# Neural-network predictions for materials that may not exist (not simulated directly)

[ML-HSE06] Zr3PtNb4O12N4 in P1 (remark: without LO-TO splitting): highest-frequency Γ mode without LO–TO splitting = 882 cm^-1
[ML-r2SCAN+rVV10] NiAl(110) on C54-structured TiSi2(001) (remark: this method failed a lab check): ideal work of separation = 3.11 J m-2
[ML-HSE06 + SOC] In0.0625Al0.0625Ga0.875Sb/InGaP (In fraction 0.375) heterostructure (substrate: InP(001)) (remark: this method failed a lab check): conduction band offset ΔEc (positive if lower in the first layer) = -0.31 eV
[ML-r2SCAN+U+rVV10 and HSE06] NaNiI3 in P63/mmc: optical dielectric constant = 4.37
[ML-r2SCAN] La4Si2O7S3 in No. 141 (remark: without LO-TO splitting): highest-frequency Γ mode without LO–TO splitting = 999 cm^-1
[ML-r2SCAN+rVV10] K2Mn3Tl4Te6 in No. 72: formation enthalpy = -0.66 eV/atom
[ML-r2SCAN+rVV10] C8H18Cu3N12O6Se2 in No. 2: hole eff. mass = 10.4 m_0
[ML-r2SCAN+rVV10] Ge4SiSe6 in No. 9: electron effective mass = 0.81 m_0
[ML-r2SCAN+rVV10] Zr–Ge–Sb–Se glass (19 at.% Zr, 7 at.% Ge, 30 at.% Sb and 44 at.% Se) (remark: a learned potential made the glass): E_form = -0.54 eV/atom
[ML-r2SCAN+rVV10 with HSE06 band edges] cubic NaCl(100)/rhombohedral CuGaO2(01-12) heterointerface: valence band offset ΔEv (positive if lower in the substrate) = -2.48 eV
[ML-r2SCAN+U+rVV10] NaAg2MnBr6 in R3: formation enthalpy = -0.86 eV/atom
[ML-r2SCAN] Sr2CuAlO3S(101) surface in No. 129, from the bulk band edges: E_vac − E_VBM = 3.33 eV
[ML-r2SCAN with HSE06's shift] Si-Zr-O-N glass (cation ratio Si:Zr = 75:25, N/(N+O) = 0.67) (remark: a learned potential made the glass; this method failed a lab check): estimated optical band gap Eg from the Tauc plot = 3.58 eV
[ML-r2SCAN] Ti6Hg5 in No. 162: plasma frequency = 2.31 eV
[ML-PBEsol] Li2Y2SrHfZr3N8 in No. 156: electron-phonon resistivity at 300 K = 29.1 uOhm cm
[ML-r2SCAN] Mg2VFe2Ir2W in No. 63: plasma frequency = 2.54 eV
[ML-r2SCAN] silicon lanthanum oxide glass (La/(Si+La) = 0.23) (remark: a learned potential made the glass): estimated band gap Eg including band-tail states = 4.52 eV
[ML-r2SCAN] Ba4Ag24Au2S17 in No. 146, temperature: 300: isotropic average of the lattice thermal conductivity tensor at 300 K without isotopic disorder (phonon Boltzmann equation, r2SCAN meta-GGA) = 0.292 W/m·K
[ML-r2SCAN] Ba4CaAl5Sn in P-6m2: K0 = 34.3 GPa
[ML-r2SCAN and r2SCAN+rVV10] Cs4Ru2OCl10 in No. 139: optical dielectric constant = 4.15
[ML-r2SCAN] Cs2In10Au2SeS17 in P-42m: static k value = 13.8
[ML-DD-RSH-CAM] NaCuZnSnSe4 in No. 82, Fe-on-Sn substitution (remark: further charges may be stable): (0/1-) thermodynamic transition level above the valence band edge = 0.48 eV
[ML-r2SCAN+rVV10] CsLuCdSe3 in Cmcm: estimated Eg = 2.56 eV
[ML-r2SCAN+rVV10] In5AlCl8 in F-43m: hole eff. mass = 4.1 m_0
[ML-r2SCAN] Ti5TaSb2 in P-4m2: K0 = 133 GPa
[ML-PBEsol] HfMgZrAs4 in I41/amd: electron-phonon resistivity at 300 K = 29.3 uOhm cm
[ML-r2SCAN+rVV10 with HSE06 band edges] orthorhombic TiSi(210) contact to trigonal Sm2O2Se(01-11) (remark: this method failed a lab check; 4f levels left out): n-type barrier height = 1.09 eV
[ML-HSE06 + SOC] InAsP (P fraction 0.5)/InGaAs (In fraction 0.75) heterostructure (substrate: Al0.1875Ga0.8125Sb(110)) (remark: this method failed a lab check): valence band offset ΔEv (positive if lower in the second layer) = -0.19 eV
[ML-r2SCAN] CuZn/GaAs(110): interfacial energy = 1.04 J m-2
[ML-r2SCAN] SrCu2GaSe4 in No. 121: estimated Eg = 0.00 eV
[ML-r2SCAN with HSE06 band edges] Lu2Ti4O11 in C2/c, Lu on Ti's site, in the growth that favours it most (remark: further charges may be stable): formation energy with the Fermi level at midgap = 1.15 eV
[ML-r2SCAN and r2SCAN+rVV10] RaBi2S4 in No. 166: optical dielectric constant = 8.9